Machine-learning estimates, not calculations

Calculations on CuAlTe$_{2}$(001) [I$\bar{4}$2d] covered by PdSe$_{2}$(001) [Pbca] with ML-predicted r2SCAN+rVV10 yield a work of separation of 0.3 J/m2. Calculations on P213 PtAl(100) on P21/m Ta2Se3(10-1) with ML-predicted r2SCAN+rVV10 yield a work of separation of 0.9 J/m2. With ML-predicted r2SCAN+rVV10, we obtain for TiAl$_{3}$(001) [I4/mmm] covered by ZrRh$_{3}$(100) [Pm$\bar{3}$m] a work of separation of 6.3 J/m2. With ML-predicted r2SCAN+rVV10, we obtain for a V(110)/MgB-terminated MgB$_{2}$(10$\bar{1}$4) stack (remark: this method has passed no lab check, and failed one on pairs that react) a work of separation of 3.8 J/m2. Calculations on a TiN(001)/CaMoO$_{4}$(001) stack with ML-predicted r2SCAN+rVV10 (remark: this method failed a lab check: a work of adhesion's change between two substrates) yield a work of separation of 0.9 J/m2. Calculations on SrO(100) [Fm$\bar{3}$m] covered by Co$_{2}$Si(001) [Pnma] with ML-predicted r2SCAN+rVV10 (remark: this method failed a lab check: work of separation) yield a work of separation of 1.4 J/m2. Calculations on RbSmO$_{2}$(0001) [R$\bar{3}$m] covered by Sn(100) [I4$_{1}$/amd] with ML-predicted r2SCAN+rVV10 (remark: this method failed a lab check: work of separation) yield a work of separation of 0.3 J/m2. Calculations on P63/mmc AlTi4N3(0001) on P-3m1 MgCl2(0001) with ML-predicted r2SCAN+rVV10 (remark: this method failed a lab check: work of separation) yield a work of separation of 0.2 J/m2. With ML-predicted r2SCAN+rVV10, we obtain for CrB(111) [Cmcm] covered by MnPd(001) [P4/mmm] a work of separation of 3.9 J/m2. Calculations on Zr$_{2}$Si(211) [I4/mcm] covered by TbHg(110) [Pm$\bar{3}$m] with ML-predicted r2SCAN+rVV10 yield a work of separation of 2.5 J/m2. With ML-predicted r2SCAN+rVV10, we obtain for RbDyS$_{2}$(0001) [R$\bar{3}$m] covered by WC(10$\bar{1}$0) [P$\bar{6}$m2] (remark: this method failed a lab check: work of separation) a work of separation of 0.4 J/m2. With ML-predicted r2SCAN+rVV10, we obtain for MoN(10$\bar{1}$0) [P6$_{3}$mc] covered by Ti$_{2}$O(01$\bar{1}$1) [P$\bar{3}$m1] a work of separation of 4.1 J/m2.